| compound | symmetry | functional | result |
|---|---|---|---|
| La6Ti2AlPd4 | Immm | ML-r2SCAN | incompressibility 60 GPa |
| As1 B3 P2 | Imm2, orthorhombic | ML-GW (G0W0 from r²SCAN) | estimated band gap 1.92 eV |